Estimates, from a fitted model

ML-estimated index n:
LiAgC2N2 = 1.66
yttrium molybdenum sulfide Y2Mo2S9 [P-1, #2] = 2.77
CrCdH2O5 = 1.96
FeH4(BrO)2 = 1.75
InS2NBr4 = 2.13
ZrP2O6F2 = 1.64
Cd0.08Hg0.927Sb0.049Te0.945 = 3.26
KC2AuS2O12 = 1.67
Ti2N2O = 3.23
rubidium lead fluoride RbPbF3 [Pm-3m, #221] = 1.60
cesium gold chloride Cs3Au2Cl9 = 1.82
CaBr2O6 = 1.70
BaTiSi2.64Ge0.36O9 = 1.77
samarium manganese copper oxide Sm2MnCuO5 = 2.45
H8SCl6O2 [Fm-3m] = 1.60
barium calcium hafnium nitride BaCa4Hf2N6 = 2.51
NH4CoBr3 = 1.85
CaCdSeO4 = 1.80
K3PO4 = 1.52
Nd3Sb5S12 = 3.14
lead tin aluminum oxide PbSn0.53Al0.47O3 = 2.44
YbIn2HO4 = 2.16
MnCr(PO4)2 = 1.83
Ca3Al1.2Fe0.8Ge3O12 = 1.73